Rough figures, taken from calculations and perturbed at random.

System: C on O's site next to Sn on In's site in bixbyite In2O3 (Ia-3) (remark: at or just beyond a band edge in HSE06); functional: approximate HSE06; (0/-) thermodynamic transition level above the valence band edge: about 2.61 eV.
The table lists the approximate HSE06 (0/2-) thermodynamic transition level above the valence band edge for In on Hf's site next to interstitial F in monoclinic HfO2 (P21/c) (remark: In_Hf–F_i(0) can rearrange into a lower defect; the host may rearrange around In_Hf–F_i(0); In_Hf–F_i can rearrange into a lower defect) as 1.78 eV.
According to approximate r2SCAN, the (2+/+) thermodynamic transition level above the valence band edge for C on B's site next to C on B's site in h-BN (P63/mmc) equals 1.3 eV.
In the case of the Al_Y–O_i pair in cubic yttria, the (0/2-) thermodynamic transition level above the valence band edge from approximate r2SCAN is about 1.56 eV.
Within approximate HSE06, the (2+/+) thermodynamic transition level above the valence band edge for the Te_Si–O_i pair in c-silicon comes to 1.3 eV.
As for the Be_Ga–Be_Ga pair in wurtzite gallium nitride, the (-/2-) thermodynamic transition level above the valence band edge with approximate r2SCAN comes out at 0.28 eV.
The (2+/0) thermodynamic transition level above the valence band edge obtained with approximate HSE06 for the Y_La–O_i pair in A-lanthana is about 1.21 eV.
For the Ga_Si–Cu_i pair in α-quartz silica, the (+/0) thermodynamic transition level above the valence band edge expected from approximate PBE0 is about 3.03 eV.
The approximate r2SCAN prediction for the (0/-) thermodynamic transition level above the valence band edge of the Y_Zr–V_O pair in monoclinic zirconium dioxide is about 3.28 eV.
For an O_i center in c-indium(III) oxide, approximate r2SCAN gives the (0/2-) thermodynamic transition level above the valence band edge as 1.53 eV.
